{"formula": "PbTcO4Cl", "sg": "Pmn21", "case": "Tl on Pb's site", "xc": "an ML model of the study of a defect (r²SCAN, against HSE06's band edges)", "remark": "further charges may be stable", "defect's formation energy in mid-gap, under the growth that favours it [eV]": 0.74}
{"formula": "Cs₂Cu₃Au₃S₄", "sg": "P1̄", "case": "Sb at the S position, under the most favorable growth conditions for the defect", "xc": "ML-r²SCAN+rVV10 with HSE06 band edges", "remark": "further charges may be stable", "formation energy with Fermi level in mid gap [eV]": 1.68}
{"formula": "SnMgP2", "sg": "R3m", "case": "Sb on Sn's site, in the growth that favours it most", "xc": "ML-r²SCAN with HSE06 band edges", "remark": "further charges may be stable", "formation energy with Fermi level in mid gap [eV]": 0.83}
{"formula": "Zn3SeS2", "sg": "Cc", "case": "Mn on Zn's site, in the growth that favours it most", "xc": "ML-r²SCAN with HSE06 band edges", "remark": "further charges may be stable", "formation energy with Fermi level in mid gap [eV]": -0.02}
{"formula": "BaMgBiF", "sg": "P4/nmm", "case": "Zr on Bi's site", "xc": "an ML model of the study of a defect (r²SCAN+rVV10, against HSE06's band edges)", "remark": "further charges may be stable", "defect's formation energy in mid-gap, under the growth that favours it [eV]": 1.98}
{"formula": "ZnSe", "sg": "P6₃mc", "case": "Zn interstitial, under the most favorable growth conditions for the defect", "xc": "ML-r²SCAN with HSE06 band edges", "remark": "further charges may be stable", "formation energy with Fermi level in mid gap [eV]": 1.82}
{"formula": "Y₂SiO₅", "sg": "P2₁/c", "case": "I at the O position, under the most favorable growth conditions for the defect", "xc": "ML-r²SCAN with HSE06 band edges", "remark": "further charges may be stable", "formation energy with Fermi level in mid gap [eV]": 2.55}
{"formula": "CsTl₇Bi₈S₁₆", "sg": "P2/m", "case": "S vacancy, under the most favorable growth conditions for the defect", "xc": "ML-r²SCAN with HSE06 band edges", "remark": "further charges may be stable", "formation energy with Fermi level in mid gap [eV]": 0.24}
{"formula": "ZnSiAs₂", "sg": "I4mm", "case": "Na at the Zn position, under the most favorable growth conditions for the defect", "xc": "ML-r²SCAN with HSE06 band edges", "remark": "further charges may be stable", "formation energy with Fermi level in mid gap [eV]": 1.08}
{"formula": "CsIn₅S₈", "sg": "C2/m", "case": "H in an interstitial position, under the most favorable growth conditions for the defect", "xc": "ML-r²SCAN with HSE06 band edges", "remark": "further charges may be stable", "formation energy with Fermi level in mid gap [eV]": 0.59}
{"formula": "Sb₂(SO₄)₃", "sg": "P2₁/c", "case": "H in an interstitial position, under the most favorable growth conditions for the defect", "xc": "ML-r²SCAN with HSE06 band edges", "remark": "further charges may be stable", "formation energy with Fermi level in mid gap [eV]": 0.94}
{"formula": "ZnHg3Te4", "sg": "P-43m", "case": "Zn on Hg's site, in the growth that favours it most", "xc": "ML-r²SCAN+rVV10 with HSE06 band edges", "remark": "further charges may be stable", "formation energy with Fermi level in mid gap [eV]": 0.00}
{"formula": "Zn4SeS3", "sg": "P-43m", "case": "Sm on Zn's site, in the growth that favours it most", "xc": "ML-r²SCAN with HSE06 band edges", "remark": "further charges may be stable", "formation energy with Fermi level in mid gap [eV]": 1.34}
{"formula": "Ba₂Mg₃Ta₆Tc₂O₂₄", "sg": "P4₃2₁2", "case": "Mg interstitial, under the most favorable growth conditions for the defect", "xc": "ML-r²SCAN with HSE06 band edges", "remark": "further charges may be stable", "formation energy with Fermi level in mid gap [eV]": 1.30}
{"formula": "BeP₂", "sg": "C2/c", "case": "O at the P position, under the most favorable growth conditions for the defect", "xc": "ML-r²SCAN with HSE06 band edges", "remark": "further charges may be stable", "formation energy with Fermi level in mid gap [eV]": 3.47}
{"formula": "KSeCN", "sg": "P21/c", "case": "C on Se's site, in the growth that favours it most", "xc": "ML-r²SCAN with HSE06 band edges", "remark": "further charges may be stable", "formation energy with Fermi level in mid gap [eV]": 3.82}
{"formula": "KNa₂DySi₆O₁₅", "sg": "Imma", "case": "As at the Si position, under the most favorable growth conditions for the defect", "xc": "ML-r²SCAN with HSE06 band edges", "remark": "further charges may be stable", "formation energy with Fermi level in mid gap [eV]": 1.36}
{"formula": "CaMg₇Ti₈Cu₈O₃₂", "sg": "Cmcm", "case": "Ti vacancy, under the most favorable growth conditions for the defect", "xc": "ML-r²SCAN with HSE06 band edges", "remark": "further charges may be stable", "formation energy with Fermi level in mid gap [eV]": 3.58}
{"formula": "GaN", "sg": "F4̄3m", "case": "Ru at the N position, under the most favorable growth conditions for the defect", "xc": "ML-r²SCAN with HSE06 band edges", "remark": "further charges may be stable", "formation energy with Fermi level in mid gap [eV]": 4.92}
{"formula": "Ag₂Al₂TeSe₃", "sg": "C2", "case": "F at the Te position, under the most favorable growth conditions for the defect", "xc": "ML-r²SCAN+rVV10 with HSE06 band edges", "remark": "further charges may be stable", "formation energy with Fermi level in mid gap [eV]": 1.94}
{"formula": "MgCdTe₂", "sg": "R3m", "case": "Al at the Mg position, under the most favorable growth conditions for the defect", "xc": "ML-r²SCAN+rVV10 with HSE06 band edges", "remark": "further charges may be stable", "formation energy with Fermi level in mid gap [eV]": 0.00}
{"formula": "Cu₂ZnSiTe₂S₂", "sg": "C2", "case": "Li at the Zn position, under the most favorable growth conditions for the defect", "xc": "ML-r²SCAN with HSE06 band edges", "remark": "further charges may be stable", "formation energy with Fermi level in mid gap [eV]": -0.20}
{"formula": "Sr3P4", "sg": "Fdd2", "case": "Ge on P's site, in the growth that favours it most", "xc": "ML-r²SCAN+rVV10 with HSE06 band edges", "remark": "further charges may be stable", "formation energy with Fermi level in mid gap [eV]": 0.98}
{"formula": "LaSbO₄", "sg": "P2₁/c", "case": "Si at the Sb position, under the most favorable growth conditions for the defect", "xc": "ML-r²SCAN with HSE06 band edges", "remark": "further charges may be stable", "formation energy with Fermi level in mid gap [eV]": 1.81}